Estimates, from a fitted model

Columns: ML-estimated transverse sound velocity [km/s]; ML-estimated total thermal conductivity [W/(m K)]; ML-estimated hardness [gigapascals]; ML-estimated melting point T_m [kelvins]
Ba₆Co₅Cu₂₀O₂₇ (barium cobalt copper oxide) 2.44 2.33 5.2 1395
Ag3AsP4 2.21 0.94 3.13 993
Ca₃InP₃ (calcium indium phosphide) 3.25 2.33 4.13 1599
Nb0.9Ti0.1 1.95 22.7 1.88 2340
Ce₃Co₄N₁₃ (cerium cobalt nitride) 3.37 9.8 10.0 1413
ordered CdSi₀.₅Ge₀.₅P₂ (I4̄) 2.98 8.7 8.3 1204
Ca₄Co₃C₅ (calcium cobalt carbide) 3.29 7.2 6.1 1537
Rb0.6Na0.4Br 1.55 1.10 0.138 849